According to ML-HSE06 + SOC, a GaAs/Mg₀.₉₃₇₅Zn₀.₀₆₂₅S heterostructure grown on Ge(001) (remark: this method failed a lab check) has a conduction band offset of Zn₀.₀₆₂₅Mg₀.₉₃₇₅S with respect to GaAs of 0.49 eV.

At the ML-r2SCAN level, Ba4SiP4 (P-421c) shows a direction-averaged phonon thermal conductivity of the isotopically pure crystal at 300 K from the Boltzmann transport equation with r2SCAN of 1.71 W/m-K.

According to ML-r²SCAN+rVV10 with HSE06 band edges, TiPtSn(110) on top of GaS(0001) has a valence band offset of TiPtSn with respect to GaS of 1.41 eV.

At the ML-r2SCAN level, Al₅Sn₂BiPdRu (P4/nmm, no. 129) shows a free-carrier plasma frequency of 4.71 eV.

At the ML model of the study of a defect (r²SCAN+rVV10, against HSE06's band edges) level, Sr on Ag's site in Ag2HgSiTe3Se (Cm) (remark: further charges may be stable) shows a defect formation energy at mid-gap under the most favorable growth conditions of 1.51 eV.

According to an ML model of a dielectric-dependent hybrid + SOC, a LaSc₀.₇₅Al₀.₂₅O₃/SrSnO₃ heterostructure grown on SrZrO₃(001) (remark: this method failed a lab check) has a conduction band offset of SrSnO₃ with respect to LaAl₀.₂₅Sc₀.₇₅O₃ of -2.72 eV.

At the ML-RPBE level, the (010) UZn₄Ge₂ surface (Cmmm, no. 65) shows a HCOO adsorption energy (RPBE) of -1.27 eV.

According to ML-r2SCAN, VSi (R3̄m, no. 166) has a free-carrier plasma frequency of 3.15 eV.

According to ML-r²SCAN+rVV10 with HSE06 band edges, a hafnium dopant on a tantalum site in Ag₃TaS₄ (P4̄3m, no. 215) (at the chemical potential limit most favorable to the defect) (remark: further charges may be stable) has a formation energy for E_F in the middle of the band gap of 0.48 eV.

According to ML-HSE06, a tungsten monovacancy in Rb₂WS₄ (I4̄2m, no. 121) (remark: further charges may be stable) has an ε(0/-1) − E_v of 2.55 eV.

At the ML-r²SCAN+rVV10 level, Rb₄SiTe₄As₂S₃ (P2₁/c, no. 14) (remark: without LO-TO splitting) shows a highest phonon wavenumber at q = 0 (without LO–TO splitting) of 530 cm-1.

According to an ML model of the study of adsorption in HSE06 (starting from r²SCAN's structures), the (111) NbAu₃ surface (Pm3̄m, no. 221) has a HSE06 adsorption energy of H₂O of -0.77 eV.